ML-r2SCAN+rVV10 gives monolayer HfSe2 on Bi(01-12) an unrelaxed separation energy per unit area of 0.3 J/m2.
ML-r2SCAN with HSE06 band edges predicts that an O interstitial in Ni₂GeO₄ [No. 62] (in the growth that favours it most) (remark: further charges may be stable) has a formation energy ΔE_f with the Fermi level at the center of the bandgap of 3.2 eV.
ML-DFT (r2SCAN) predicts that the (10-10) surface of Zn16Se13S3 [P63/mmc] has an E_surf of 0.4 J/m2.
ML-DFT (r2SCAN) predicts that Pt₄RhCr [No. 70] has a plasma energy of 4.2 eV.
an ML model of a learned potential predicts that a-Ti₀.₅₇Si₀.₄₃O₁.₁₅N₀.₅₆₇ has a ρ of 3.6 g/cm^3.
ML-r2SCAN+rVV10 with HSE06 band edges gives Ta(110) in contact with CaTiO₃(100) an electron injection barrier of 0.0 eV.
ML-r2SCAN+rVV10 with HSE06 band edges gives Ag(001) in contact with rutile-type SiO₂(100) an electron injection barrier of 1.9 eV.
ML-r2SCAN with HSE06 band edges gives Li incorporated on the Hg sublattice in GaHg₂AgS₄ [No. 121] (remark: further charges may be stable) a donor level (0/+) above E_v of 0.1 eV.
ML-r2SCAN with HSE06 band edges gives Zr2Pd on AlGaSb2(001) (remark: this method failed a lab check) an electron injection barrier of 0.4 eV.
an ML model of the study of adsorption in HSE06+D4 (starting from r2SCAN+rVV10's structures) predicts that the Au₄Pt₁₂SnAg₂Ga₄(112̄3) surface [No. 166] has an E_ads(S) from HSE06+D4 of -1.4 eV.
an ML model of the study of adsorption in HSE06+D4 (starting from r2SCAN's structures) predicts that the NiTbGe(121) surface [No. 62] has a ΔE_ads(CO) at the HSE06-D4 level of -2.2 eV.
ML-r2SCAN+rVV10 predicts that the (010) surface of Zn4Te3Br2 [Pmn21] has an ionisation energy of 6.0 eV.
ML-DFT (r2SCAN) gives NaCs2Sb [Fm-3m] an ε(0) of 16.
ML-DFT (r2SCAN) predicts that the (001) surface of Y2MgIn [P4/mmm] has an E_surf of 1.1 J/m2.
ML-DFT (r2SCAN) gives GdSeCl [No. 129] (remark: without LO-TO splitting) a highest optical phonon frequency at Γ of 235 cm-1.
ML-DFT (r2SCAN) gives Mo₃Sc₃C₄N₂ [No. 148] a plasma energy of 2.4 eV.